NiMgPr<sub>2</sub>O<sub>6</sub> [P2<sub>1</sub>/m, #11] by ML-DFT-r2SCAN => Tr(κ<sub>L</sub>)/3 of the isotopically pure material at 300 K (BTE, r2SCAN functional) 4.5 W/(m K)
stack with a mixed oxide of indium (50%) and lutetium (50%) between amorphous SiO<sub>2</sub> and amorphous HfO<sub>2</sub> at a coverage of 3.6×10¹⁴ cations/cm² by ML-DFT-r2SCAN (remark: a learned potential made the glass; this method failed a lab check; the HfO2 is largely crystalline) => Vth change -0.171 V
LaSi<sub>2</sub>AgTeS<sub>8</sub> [I-4, #82] by ML-DFT-r2SCAN => bulk modulus B<sub>0</sub> 40.7 GPa
Mg<sub>3</sub>Ag<sub>2</sub>Ni [Cmmm, #65], Ag and Ni on each other's sites, charge: 0 by ML-DFT-r2SCAN => formation energy of a close antisite pair 0.01 eV
RbAl5Ti2O12 [R3] by ML-DFT-r2SCAN => E<sub>f</sub> -3.20 eV per atom
AlMgAgF<sub>6</sub> [P-31c, #163] by ML-DFT-r2SCAN => estimated band gap 3.49 eV
MnNiNd<sub>2</sub>O<sub>6</sub> [C2/m, #12] by ML-r2SCAN+U and PBEsol+U => optical permittivity ε<sub>opt</sub> 7.22
Ho2MgTe4 [Fd-3m], at 300 K by ML-r2SCAN+rVV10 => lattice thermal conductivity without isotope scattering 3.3 W/(m K)